Machine-learning estimates for materials that may not exist

| Formula | Theory | Remark | Ideal work of separation (W<sub>sep</sub>) [J/m²] |
|---|---|---|---|
| rock-salt LiI(100)/chalcopyrite CuAlTe<sub>2</sub>(001) interface, fit 2 | ML-r2SCAN+rVV10 | this method failed a lab check | 0.2 |
| rock-salt HoAs(100)/cubic YSb(100) interface | ML-r2SCAN+rVV10 | this method failed a lab check | 1.1 |
| cubic Ar(111)/orthorhombic AlGaN<sub>2</sub>(100) [wurtzite (11-20)] interface | ML-r2SCAN+rVV10 | this method failed a lab check | 0.2 |
| cubic TiW(100) [bcc (100)]/tetragonal MgSiAs<sub>2</sub>(001) interface | ML-r2SCAN+rVV10 | this method failed a lab check | 3.3 |
| tetragonal Zr<sub>2</sub>Si(001)/hexagonal MoSe<sub>2</sub>(0001) interface | ML-r2SCAN+rVV10 | this method failed a lab check | 1.7 |
| I4/mmm Ba2SnO4(001) on I4/m Nb5Se4(110) | ML-r2SCAN+rVV10 | this method failed a lab check | 0.8 |
| Pnnm PtO2(100) on P63/mmc MoTe2(0001) | ML-r2SCAN+rVV10 | this method failed a lab check | 0.7 |
| F-43m ZnTe(110) on Pm-3m BaZrO3(100), fit 2 | ML-r2SCAN+rVV10 | this method failed a lab check | 0.4 |